Estimates from a network trained on simulations for possibly hypothetical materials (not simulated directly)

We ran ML-r²SCAN with HSE06's shift on amorphous Ge11As6Te27Se56 (remark: a learned potential made the glass; this method failed a lab check) and found that its predicted Tauc gap energy ET is 1.14 eV. When amorphous Al0.59Hf0.28Si0.13O0.999N0.47 is calculated with ML-r²SCAN with HSE06's shift (remark: a learned potential made the glass; this method failed a lab check), the predicted Tauc gap energy ET is 4.35 eV. We ran ML-r²SCAN with HSE06's shift on amorphous Ge57Te43 (remark: a learned potential made the glass; this method failed a lab check) and found that its predicted Tauc gap energy ET is 0.33 eV. When amorphous Zn0.98Si0.02O0.564N0.304 is calculated with ML-r²SCAN with HSE06's shift (remark: a learned potential made the glass; this method failed a lab check), the predicted Tauc gap energy ET is 1.92 eV. We ran ML-r²SCAN with HSE06's shift on amorphous Hf64Si18B12Zr6 oxide (remark: a learned potential made the glass; this method failed a lab check) and found that its predicted Tauc gap energy ET is 5.62 eV. We ran ML-r²SCAN with HSE06's shift on amorphous Al37Ta36Co27 oxide (remark: a learned potential made the glass; this method failed a lab check) and found that its predicted Tauc gap energy ET is 4.55 eV. When amorphous 62.9PbO–24.7WO3–12.4Ga2O3 (mol%) is calculated with ML-r²SCAN with HSE06's shift (remark: a learned potential made the glass; this method failed a lab check), the predicted Tauc gap energy ET is 3.45 eV. We ran ML-r²SCAN with HSE06's shift on amorphous Si59Fe26Y15 oxynitride with 39% N (remark: a learned potential made the glass; this method failed a lab check) and found that its predicted Tauc gap energy ET is 3.90 eV. When amorphous Si15Ge18As27Te40 is calculated with ML-r²SCAN with HSE06's shift (remark: a learned potential made the glass; this method failed a lab check), the predicted Tauc gap energy ET is 0.73 eV. When amorphous Ge36Se37Sb27 is calculated with ML-r²SCAN with HSE06's shift (remark: a learned potential made the glass; this method failed a lab check), the predicted Tauc gap energy ET is 0.53 eV. When amorphous Si0.53Mg0.24La0.23O0.421N0.816 is calculated with ML-r²SCAN with HSE06's shift (remark: a learned potential made the glass; this method failed a lab check), the predicted Tauc gap energy ET is 4.09 eV. When amorphous Ga42Si33Te25 is calculated with ML-r²SCAN with HSE06's shift (remark: a learned potential made the glass; this method failed a lab check), the predicted Tauc gap energy ET is 0.85 eV.